Properties predicted by machine learning for known or invented materials (not simulated directly):

1. Rh3Fe2CuSe8 [R-3, #148]: ML-r2SCAN hole effective mass along c 1.9 m_0
2. NdB3N4 [P-62c, #190]: ML-r2SCAN hole effective mass along c 1.0 m_0
3. LuYLiSF5 [P21, #4]: ML-r2SCAN hole effective mass along c 6 m_0
4. SrYFrCl6 [P312, #149]: ML-r2SCAN+rVV10 hole effective mass along c 5 m_0